Machine-learning estimates, not calculations

## CuAu-I ordered InGaAs2, H interstitial neighboring Te replacing As (H_i–Te_As), compositionally ordered alloy
ML-HSE06 results
binding energy of the complex (> 0 is attractive) for (Te_As–H_i)^0 from Te_As^1+ + H_i^1+ + 2 e⁻: -0.19 eV

## HfO2 [Pca21], C on O's site next to Na on Hf's site
surrogate HSE06 results
binding energy of the complex (> 0 is attractive) for neutral defects: 7.64 eV

## 2H-tungsten disulphide, Be interstitial neighboring Ta replacing W (Be_i–Ta_W)
ML-predicted HSE06 results
binding energy of the complex (> 0 is attractive) for neutral defects: 1.62 eV

## C [Fd-3m], Sc on C's site next to interstitial Ni
ML-predicted HSE06 results
binding energy of the complex (> 0 is attractive) for neutral defects: 3.17 eV

## 4H-silicon carbide, Na interstitial neighboring a Mn interstitial (Na_i–Mn_i)
ML-HSE06 results
binding energy of the complex (> 0 is attractive) for (Mn_i–Na_i)^2+ from Mn_i^1+ + Na_i^1+: -0.04 eV

## InGaZnO4 [P2/m], Ag on Zn's site next to Hf on Ga's site, an ordered alloy
estimated HSE06 results
binding energy of the complex (> 0 is attractive) for EF = Ev + Eg/2: 0.47 eV

## cuprite (copper(I) oxide), O vacancy neighboring Li replacing Cu (V_O–Li_Cu)
ML-HSE06 results
binding energy of the complex (> 0 is attractive) for neutral defects: -0.27 eV

## germanium (Ge), Fe interstitial neighboring Zn on a lattice site (Fe_i–Zn_Ge)
surrogate HSE06 results
binding energy of the complex (> 0 is attractive) for neutral defects: 1.51 eV

## aluminum nitride (AlN), Na interstitial neighboring Sc replacing Al (Na_i–Sc_Al)
estimated HSE06 results
binding energy of the complex (> 0 is attractive) for p-type limit, EF = Ev: 0.17 eV

## β-gallium(III) oxide [#12], Sn replacing Ga neighboring Cu replacing Ga (Sn_Ga–Cu_Ga)
ML-HSE06 results
binding energy of the complex (> 0 is attractive) for (Cu_Ga–Sn_Ga)^2+ from Cu_Ga^1+ + Sn_Ga^1+: -0.21 eV

## zinc telluride (ZnTe), Si replacing Te neighboring Na replacing Zn (Si_Te–Na_Zn)
ML-estimated HSE06 results
binding energy of the complex (> 0 is attractive) for (Na_Zn–Si_Te)^1- from Na_Zn^1- + Si_Te^0: 0.42 eV

## cubic indium(III) oxide, In vacancy neighboring Nb replacing In (V_In–Nb_In)
ML-estimated HSE06 results
binding energy of the complex (> 0 is attractive) for (Nb_In–V_In)^2+ from Nb_In^2+ + V_In^0: 0.97 eV

## alpha-quartz germania, Cl interstitial neighboring Ga replacing Ge (Cl_i–Ga_Ge)
estimated HSE06 results
binding energy of the complex (> 0 is attractive) for (Ga_Ge–Cl_i)^2- from Ga_Ge^1- + Cl_i^1-: -0.19 eV

## monoclinic zirconium dioxide [#14], H interstitial neighboring P replacing O (H_i–P_O)
ML-HSE06 results
binding energy of the complex (> 0 is attractive) for (P_O–H_i)^6+ from P_O^5+ + H_i^1+: -0.29 eV

## zinc(II) selenide (ZnSe), P replacing Se neighboring C replacing Se (P_Se–C_Se)
surrogate HSE06 results
binding energy of the complex (> 0 is attractive) for (C_Se–P_Se)^3- from C_Se^2- + P_Se^1-: -0.49 eV

## gallium(III) arsenide (GaAs), P replacing Ga neighboring Li replacing Ga (P_Ga–Li_Ga)
ML-predicted HSE06 results
binding energy of the complex (> 0 is attractive) for (Li_Ga–P_Ga)^0 from Li_Ga^2- + P_Ga^2+: 1.29 eV

## β-silicon nitride, O interstitial neighboring In replacing Si (O_i–In_Si)
ML-estimated HSE06 results
binding energy of the complex (> 0 is attractive) for EF = Ev + Eg/2: -0.59 eV

## wurtzite BeO [P63mc], F on O's site next to P on Be's site
ML-predicted HSE06 results
binding energy of the complex (> 0 is attractive) for (F_O–P_Be)^2+ from F_O^1+ + P_Be^1+: -0.3 eV

## calcium fluoride (CaF2) [#225], S replacing F neighboring Cd replacing Ca (S_F–Cd_Ca)
ML-estimated HSE06 results
binding energy of the complex (> 0 is attractive) for (Cd_Ca–S_F)^3+ from Cd_Ca^0 + S_F^3+: 1.03 eV

## cubic boron arsenide, Cl interstitial neighboring a B vacancy (Cl_i–V_B)
ML-HSE06 results
binding energy of the complex (> 0 is attractive) for p-type limit, EF = Ev: 2.14 eV

## ZrSiO4 [I41/amd], S on O's site next to Sc on Zr's site
estimated HSE06 results
binding energy of the complex (> 0 is attractive) for (S_O–Sc_Zr)^3+ from S_O^4+ + Sc_Zr^1-: 1.96 eV

## α-Al2O3 [R-3c], As on O's site next to F on O's site
surrogate HSE06 results
binding energy of the complex (> 0 is attractive) for (As_O–F_O)^2- from As_O^1- + F_O^1-: 0.9 eV

## hexagonal lanthana [#164], La vacancy neighboring Mo replacing La (V_La–Mo_La)
surrogate HSE06 results
binding energy of the complex (> 0 is attractive) for (Mo_La–V_La)^6- from Mo_La^3- + V_La^3-: -0.91 eV

## silicon (Si), Mn interstitial neighboring In on a lattice site (Mn_i–In_Si)
estimated HSE06 results
binding energy of the complex (> 0 is attractive) for neutral defects: 1.54 eV

## HZO (HfZrO4) [#7], Be interstitial neighboring Ag replacing Hf (Be_i–Ag_Hf), compositionally ordered alloy
estimated HSE06 results
binding energy of the complex (> 0 is attractive) for (Ag_Hf–Be_i)^1+ from Ag_Hf^1- + Be_i^2+: 1.08 eV

## wurtzite GaN [P63mc], Si on Ga's site next to interstitial Na
ML-HSE06 results
binding energy of the complex (> 0 is attractive) for (Si_Ga–Na_i)^2+ from Si_Ga^1+ + Na_i^1+: -0.49 eV

## rutile (titania), Nb replacing Ti neighboring Hf replacing Ti (Nb_Ti–Hf_Ti)
surrogate HSE06 results
binding energy of the complex (> 0 is attractive) for (Hf_Ti–Nb_Ti)^0 from Hf_Ti^0 + Nb_Ti^0: -0.02 eV

## alpha-quartz silicon dioxide [#154], Na interstitial neighboring P replacing Si (Na_i–P_Si)
surrogate HSE06 results
binding energy of the complex (> 0 is attractive) for EF = Ev + Eg/2: -1.29 eV

## cadmium telluride (CdTe), F replacing Te neighboring As replacing Te (F_Te–As_Te)
ML-predicted HSE06 results
binding energy of the complex (> 0 is attractive) for EF = Ev + Eg/2: 0.45 eV

## hafnon (hafnium orthosilicate), W replacing Hf neighboring F replacing O (W_Hf–F_O)
surrogate HSE06 results
binding energy of the complex (> 0 is attractive) for neutral defects: 1.36 eV

## aluminum arsenide (AlAs), Li interstitial neighboring a Li interstitial (Li_i–Li_i)
surrogate HSE06 results
binding energy of the complex (> 0 is attractive) for (Li_i–Li_i)^2+ from Li_i^1+ + Li_i^1+: -0.32 eV

## magnesia (MgO), F interstitial neighboring B replacing Mg (F_i–B_Mg)
estimated HSE06 results
binding energy of the complex (> 0 is attractive) for (B_Mg–F_i)^0 from B_Mg^1+ + F_i^1-: 1.69 eV